# ML estimates (not first-principles results)

orthorhombic intermetallic Y3Ni7Al2 [Amm2]
functional: ML-r²SCAN
fraction of daylight transmitted by a 10-nm-thick film: 25.0 %

RuZn2Al [P4/mmm]
functional: ML-r²SCAN
wavelength of the reflectance dip: 529 nm